Every entry in this file is a machine-learned estimate of what the listed functional would return, not a calculated or measured result. Some random noise has been added.

Surrogate DFT-r2SCAN | an interface between Sc₅Sn₃ (relaxed from COD 8104090) and Si (001) containing the Zn_i defect (remark: an idealized interface) | energy of segregation (dopant at the optimal interface site minus dopant in the semiconductor) | -2.1 eV
The predicted attachment energy (one extra neutral interstitial joining a neutral cluster, positive if bound) for the defect in diamond-cubic Ge (Fd-3m) made by adding an extra fluorine atom between lattice sites to the Ga3V complex, using surrogate DFT-HSE06, is 2.9 eV.
Surrogate DFT-r2SCAN predicts the energy of segregation (dopant at the optimal interface site minus dopant in the semiconductor) for nickel at an interstitial site at the interface of a-SiO₁.₂₂N₀.₅₂ on SiGe (001) (remark: an idealized interface; a learned potential made the glass) to be -0.5 eV.
The surrogate DFT-HSE06 data give the binding energy (positive if they attract) (between neutral defects) for Bi on Si's site next to Ta on Si's site in zinc-blende SiGe (F-43m, an ordered alloy) as 0.3 eV.
We report the surrogate DFT-r2SCAN interfacial work of separation for Ag (001) in contact with Si-terminated A15-type V₃Si (111) across an interface containing 4.4 nitrogen atoms per square nanometre (remark: not checked against measurements) as 1.47 J/m².
We report the surrogate DFT-r2SCAN relaxed adhesion energy (work per area to split the interface, minimized over which surface keeps the impurity) for the Co (0001)/rock salt-type BaO (001) boundary decorated with magnesium at a dose of 1.2e15 cm^-2 (remark: not checked against measurements) as 0.53 J/m².
The predicted interfacial segregation energy for substitutional aluminum at the plane of contact between Au and SiGe (001) (remark: an idealized interface), using surrogate DFT-r2SCAN, is -0.7 eV.
